| Compound | Functional | Density [g/cm3] |
|---|---|---|
| amorphous Al78Sc22 oxide | an ML model of a learned potential | 3.15 |
| amorphous Si0.44Y0.41Al0.15O0.914N0.537 | an ML model of a learned potential | 3.95 |